Properties predicted by machine learning.

crystal, theory, remark, effective work function [eV]
"Al2O3/crystalline Cd3Al interface, with 4.5 interfacial O atoms per nm²", ML-r2SCAN, a learned potential made the glass; this method failed a lab check, 4.53
HfO2/crystalline RuY interface, ML-r2SCAN, a learned potential made the glass; this method failed a lab check, 3.46
"HfSiO4/crystalline Pt3HfC4 interface, with 4.5 interfacial O atoms per nm²", ML-r2SCAN, a learned potential made the glass; this method failed a lab check, 4.69
HfSi on amorphous Al2O3 with 4.5 O/nm² between them, ML-r2SCAN, a learned potential made the glass; this method failed a lab check, 4.07
HfSiO4/WPd interface, ML-r2SCAN, a learned potential made the glass; this method failed a lab check, 4.60
largely disordered Hf3Ca on amorphous SiO2, ML-r2SCAN, a learned potential made the glass; this method failed a lab check, 3.15
ZrO2/crystalline Nb3WC4 interface, ML-r2SCAN, a learned potential made the glass; this method failed a lab check, 4.05
"HfO2/largely disordered PtSc interface, with 7 interfacial O atoms per nm²", ML-r2SCAN, a learned potential made the glass; this method failed a lab check, 3.95
ZrO2/crystalline CaRu interface, ML-r2SCAN, a learned potential made the glass; this method failed a lab check, 3.53
"HfSiO4/crystalline Ru3Ti interface, with 4.5 interfacial O atoms per nm²", ML-r2SCAN, a learned potential made the glass; this method failed a lab check, 4.85
ZrO2/Tl3Tc interface, ML-r2SCAN, a learned potential made the glass; this method failed a lab check, 3.93
"HfO2/largely disordered CrZr interface, with 4.5 interfacial O atoms per nm²", ML-r2SCAN, a learned potential made the glass; this method failed a lab check, 3.58